Compound & Space group & Case & Theory & Remark & Result \\
\hline
melt-quenched amorphous Zr (2.729 g/cc) & - & - & ML-r2SCAN+rVV10 & a learned potential made the glass & formation energy 0.21 eV per atom \\
Cs2EuF5·H2O & Cmcm & - & ML-r2SCAN+U+rVV10 and HSE06 & - & static k value 8.1 \\
Pd$_2$Au$_2$In & C2/m & - & ML-r2SCAN & - & shear modulus G 31.3 GPa \\
glassy C$_{0.54}$B$_{0.27}$Hf$_{0.19}$ (2.175 g/cc) & - & - & ML-r2SCAN+rVV10 & a learned potential made the glass & formation energy -0.07 eV per atom \\
Li$_3$Bi$_2$ & R-3m & (0001) surface plane & ML-r2SCAN & - & vacuum work function 3.32 eV \\
amorphous Ni47Ag31Se22 & - & - & ML-r2SCAN+rVV10 & a learned potential made the glass & density ρ 8.63 g/cm^3 \\
SrLaAlO4 & P212121 & (100) surface, from the bulk band edges & ML-r2SCAN & - & ionisation energy 5.03 eV \\
zircon-type TbVO$_4$(100)/tetragonal SrS$_2$(112) heterojunction & - & - & ML-r2SCAN+rVV10 with HSE06 band edges & 4f levels left out & valence band lineup (TbVO$_4$ measured from SrS$_2$) -3.61 eV \\
Al alloyed with Sn (T = 450 K) & - & - & ML-r2SCAN & - & free energy of grain boundary segregation -0.67 eV \\
amorphous Si64Al18Y18 oxynitride with 8% N & - & - & ML-r2SCAN+rVV10 & a learned potential made the glass & tensile modulus 93 GPa \\
In$_3$GaO$_6$ & Ia-3 & Cl$_{\mathrm{O}}$ defect & ML-HSE06 & further charges may be stable & (+/0) level relative to the valence band maximum 2.74 eV \\
SrTa$_2$O$_4$F$_4$ & P6$_3$/mmc & (0001) surface plane & an ML model of the study of adsorption in HSE06+D4 (starting from r2SCAN's structures) & - & HSE06-D4 E$_{ad}$ of O 4.02 eV \\
HfSiO4 & P4mm & (001) surface, from the bulk band edges & ML-r2SCAN+U & - & ionisation energy 7.95 eV \\
In(001) contact to single-layer ZrS$_2$ & - & - & ML-r2SCAN+rVV10 & - & work per unit area to rigidly separate the interface 0.53 J/m^2 \\
WSi$_2$(110) contact to single-layer Sb$_2$Te$_3$ & - & - & ML-r2SCAN+rVV10 with HSE06 band edges & this method failed a lab check & Φ$_{Bn}$ -0.22 eV \\
NaMg$_2$GaSe$_2$S$_2$ & P6$_3$/mmc & - & ML-r2SCAN+rVV10 & - & m$_h$ 1.37 mₑ \\
BaCaU$_2$O$_8$ & P2$_1$/c & Li$_{\mathrm{Ca}}$ defect & an ML model of the study of a defect (r2SCAN, against HSE06's band edges) & further charges may be stable & defect formation energy at mid-gap under the most favorable growth conditions 0.96 eV \\
Re(0001) contact to single-layer WSi$_2$N$_4$ & - & - & ML-r2SCAN+rVV10 with HSE06 band edges & this method failed a lab check & Φ$_{Bn}$ 0.88 eV \\
TiMn$_2$Ga$_3$ & Cmmm & (010) surface plane & ML-RPBE & - & hydrogen adsorption energy calculated with the RPBE functional 0.03 eV \\
Y$_2$Mg$_3$N$_4$ & I4/mmm & - & ML-r2SCAN & - & m$_h$ 0.74 mₑ \\
Sr3CaMgCd3O8 & P2/c & - & ML-r2SCAN, quasi-harmonic to first order & - & average linear CTE at 300 K (r2SCAN) 13.4 ppm/°C \\
Li(110)/baddeleyite-type ZrO$_2$(−111) interface & - & - & ML-r2SCAN+rVV10 & this method failed a lab check & work of separation (WoS) 1.30 J/m^2 \\
Ta3Co3N & Fd-3m & Co and Ta on each other's sites, charge: 0 & ML-r2SCAN & - & formation energy of a pair of neighbouring anti-site defects 1.27 eV \\
GaAs–Ga$_{0.375}$Al$_{0.625}$As heterointerface on a (001) GaAs$_{0.9375}$Sb$_{0.0625}$ substrate & - & - & ML-HSE06 with spin–orbit coupling & this method failed a lab check & valence band lineup (GaAs measured from Al$_{0.625}$Ga$_{0.375}$As) 0.37 eV \\